an ML model of the study of a defect (r²SCAN+rVV10, against HSE06's band edges) gives K_Ba in orthorhombic antiperovskite Ba3GeO (remark: further charges may be stable) a defect's formation energy in mid-gap, under the growth that favours it of 0.12 eV.
ML-r2SCAN predicts that the (114) KAgSn3 surface [I4mm] has a work function of 3.67 eV.
ML-r2SCAN gives Mg3RuAg2In3 [P-62m] a plasma frequency of 4.19 eV.
ML-r²SCAN+rVV10 gives Sn3As2Se6 [P-3] a predicted band gap of 0.10 eV.
ML-r²SCAN+rVV10 gives a neutral Na vacancy in Na2SrInS3 [P-1] (Na-rich) a defect formation energy of 2.84 eV.
ML-r²SCAN+rVV10 with HSE06 band edges gives CaGa4O7(20-1)/Bi2Te2S(0001) a valence offset (film less substrate) of -1.68 eV.
ML-HSE06 + SOC predicts that the interface of GaAsSb (Sb content 50%) with InP, (001) orientation, at the in-plane lattice constant of GaSb (remark: this method failed a lab check) has an electron barrier from the first layer into the second of 0.03 eV.
ML-r2SCAN predicts that Ta4RhSi [P4/mcc] has a bulk modulus of 235 GPa.
ML-HSE06 + SOC predicts that AlN/In0.3125Al0.25Ga0.4375N on Al0.1875Ga0.8125N(0001) (remark: this method failed a lab check) has a hole barrier from the first layer into the second of -0.75 eV.
ML-r2SCAN gives In7As5Te3 [P3m1] (at 300 K) an isotopically pure lattice thermal conductivity of 5.2 W/(m K).
ML-HSE06 predicts that Cl_O in AgVO3 [Cm] (remark: further charges may be stable) has a transition level above valence band (+1/0) of 1.09 eV.
ML-RPBE predicts that the (0001) Mg3TiRh4 surface [R-3m] has an adsorption energy of O by RPBE of -0.45 eV.